Estimates, from a fitted model

For each compound: ML-estimated volume per atom [Å³]; ML-estimated modulus of compression [gigapascals]; ML-estimated enthalpy of formation [eV/atom]; ML-estimated temperature of fusion [K]
Ba2InSbO6: 14.06 161 -2.5 2100
Rb2Na2Eu4Ta2O13: 15.04 94 -3.1 1800
KMn(FO4)2: 14.22 17.4 -0.9 410
Si(SnS2)2: 24.4 22.4 -0.61 900
cesium aluminum hydride (CsAl9H14): 13.39 26.6 -0.07 670
RbSbTe2O8: 15.01 71 -1.4 1200
BiI0.2Br0.8: 35.0 20.1 -0.47 630
LiY2Ti2S1.8Cr0.2O5: 13.85 115 -3.0 1900
NbH22C6N3Cl6O: 11.13 10.9 -0.43 390
potassium silver cobalt carbide (KAg0.75Co0.25C2) (space group P4/mmm, #123): 23.2 29.2 0.24 940
cadmium praseodymium neodymium oxide (CdPr1.69Nd0.31O4) (space group P2_1/c, #14): 15.37 121 -3.0 1900
Na2H8C6Se2O11: 10.87 21.8 -1.0 490
CsSmHgTe3: 37.3 20.9 -1.1 1200
indium silver sulfide (InAg3S): 19.34 70 -0.17 950
Hf0.78Ti0.22GeO4: 10.48 216 -2.8 1700
TlCrGe2O6: 13.40 92 -1.9 1500